Approximate values from a learned model (not first-principles results)

[ML-r2SCAN+rVV10 with HSE06 band edges] Fm-3m TiN(100) on Pm-3m TlBr(110), fit 2 (remark: this method failed a lab check): barrier height Φ_Bn = -0.5 eV
[ML-r2SCAN+rVV10 with HSE06 band edges] Im-3m Cr(100) on P-4m2 InGaP2(001) [zincblende (100)] (remark: this method failed a lab check): barrier height Φ_Bn = 0.9 eV
[ML-r2SCAN+rVV10 with HSE06 band edges] Ni3P(110) [I-4]/PbTiO3(210) [P4mm] Schottky contact (remark: this method failed a lab check): barrier height Φ_Bn = 0.9 eV
[ML-r2SCAN+rVV10 with HSE06 band edges] TiAl3(112) [I4/mmm]/KDyS2(0001) [R-3m] Schottky contact (remark: this method failed a lab check; 4f levels left out): barrier height Φ_Bn = 2.9 eV
[ML-r2SCAN+rVV10 with HSE06 band edges] NdS(100) [Fm-3m]/IrP3(100) [Im-3] Schottky contact (remark: this method failed a lab check; 4f levels left out): barrier height Φ_Bn = 1.2 eV
[ML-r2SCAN+rVV10 with HSE06 band edges] Au(111) [Fm-3m]/Gd3GaO6(110) [Cmc2_1] Schottky contact (remark: this method failed a lab check; 4f levels left out): barrier height Φ_Bn = 3.0 eV
[ML-r2SCAN+rVV10 with HSE06 band edges] VRh3(110) [Pm-3m]/WSe2(0001) [P6_3/mmc] Schottky contact (remark: this method failed a lab check): barrier height Φ_Bn = 0.6 eV
[ML-r2SCAN+rVV10 with HSE06 band edges] Mo(100) [Im-3m]/GaPO4(0001) [P3_121] Schottky contact (remark: this method failed a lab check): barrier height Φ_Bn = 1.9 eV
[ML-r2SCAN+rVV10 with HSE06 band edges] TmTl(111) [Pm-3m]/GeTe(111) [Fm-3m] Schottky contact (remark: this method failed a lab check; 4f levels left out): barrier height Φ_Bn = 0.2 eV
[ML-r2SCAN+rVV10 with HSE06 band edges] In(001) [I4/mmm]/DyNiSb(110) [F-43m] Schottky contact (remark: this method failed a lab check; 4f levels left out): barrier height Φ_Bn = 0.1 eV
[ML-r2SCAN+rVV10 with HSE06 band edges] Pm-3m YPd3(110) on Fd-3m ZnGa2O4(110), fit 2 (remark: this method failed a lab check): barrier height Φ_Bn = 0.9 eV
[ML-r2SCAN+rVV10 with HSE06 band edges] Fm-3m Au(111) on Fm-3m MnO(100) (remark: this method failed a lab check): barrier height Φ_Bn = 1.7 eV
[ML-r2SCAN+rVV10 with HSE06 band edges] Ba3SnO(111) [Pm-3m]/Rb2ZrCl6(100) [Fm-3m] Schottky contact (remark: this method failed a lab check): barrier height Φ_Bn = 0.4 eV
[ML-r2SCAN+rVV10 with HSE06 band edges] WC(11-20) [P-6m2]/Cu2MgSiS4(010) [Pmn2_1] Schottky contact (remark: this method failed a lab check): barrier height Φ_Bn = 1.8 eV
[ML-r2SCAN+rVV10 with HSE06 band edges] MgPd(100) [Pm-3m]/In4Se3(010) [Pnnm] Schottky contact (remark: this method failed a lab check): barrier height Φ_Bn = 0.1 eV
[ML-r2SCAN+rVV10 with HSE06 band edges] ScAl3(100) [Pm-3m]/OsAl2(101) [I4/mmm] Schottky contact (remark: this method failed a lab check): barrier height Φ_Bn = 0.7 eV